Neural-network predictions for materials that may not exist.

## potassium lutetium sulfide (space group R-3m)
ML-r2SCAN+rVV10 results
vibrational free energy F_vib at T = 600 K: -151 meV per atom

## CrBiAsO6 (space group C2)
ML-r2SCAN+U results
vibrational free energy F_vib at T = 600 K: -38 meV per atom

## calcium magnesium oxide (space group R-3m)
ML-r²SCAN results
vibrational free energy F_vib at T = 600 K: -39 meV per atom

## Co2Mn2Yb (space group I4/mmm)
ML-r²SCAN results
vibrational free energy F_vib at T = 600 K: -158 meV per atom

## TiCaNd2O6 (space group R-3c)
ML-r²SCAN results
vibrational free energy F_vib at T = 600 K: -67 meV per atom

## In2SrBa2As4 (space group C2/m)
ML-r2SCAN+rVV10 results
vibrational free energy F_vib at T = 600 K: -217 meV per atom

## Ag8MnTiSe6S (space group Pmn2_1)
ML-r²SCAN results
vibrational free energy F_vib at T = 600 K: -230 meV per atom

## Nb2CeCaO8 (space group C2)
ML-r²SCAN results
vibrational free energy F_vib at T = 600 K: -51 meV per atom